{"formula": "cerium thorium palladium oxide (Ce3Th3Pd2O16)", "sg": "Cmmm, No. 65", "xc": "ML-hybrid DFT (HSE06)", "predicted band gap E_g [eV]": 2.71}
{"formula": "VCr4O12", "sg": "Pbcn", "xc": "ML-hybrid DFT (HSE06)", "predicted band gap E_g [eV]": 2.46}
{"formula": "HfS2Cl2", "sg": "C2/m, No. 12", "xc": "ML-HSE06+D3", "predicted band gap E_g [eV]": 2.59}
{"formula": "nickel niobium sulfide (NiNb4S8)", "sg": "P6_3/mmc, No. 194", "xc": "ML-hybrid DFT (HSE06)", "predicted band gap E_g [eV]": 0.00}
{"formula": "Be2GeSiN4", "sg": "Pmn2_1, No. 31", "xc": "ML-G0W0 with spin-orbit coupling", "predicted band gap E_g [eV]": 6.43}
{"formula": "barium manganese antimonide (BaMn2Sb2)", "sg": "P-3m1, No. 164", "xc": "ML-hybrid DFT (HSE06)", "predicted band gap E_g [eV]": 0.85}
{"formula": "CsAuIn2S4", "sg": "I-42m", "xc": "ML-hybrid DFT (HSE06)", "predicted band gap E_g [eV]": 1.80}
{"formula": "Cs2MoCl5F", "sg": "Pm", "xc": "ML-hybrid DFT (HSE06)", "predicted band gap E_g [eV]": 1.83}
{"formula": "manganese chromium vanadium oxide (MnCrVO6)", "sg": "P4_2nm, No. 102", "xc": "ML-hybrid DFT (HSE06)", "predicted band gap E_g [eV]": 1.63}
{"formula": "cesium lithium iridium chloride (Cs2LiIrCl6)", "sg": "P-3m1, No. 164", "xc": "ML-hybrid DFT (HSE06)", "predicted band gap E_g [eV]": 3.64}
{"formula": "magnesium zirconium oxide (Mg2ZrO4)", "sg": "P2/c, No. 13", "xc": "ML-DD-r²SCANH with spin-orbit coupling", "predicted band gap E_g [eV]": 7.33}
{"formula": "Cs4MgP14", "sg": "P-1", "xc": "ML-hybrid DFT (HSE06)", "predicted band gap E_g [eV]": 2.82}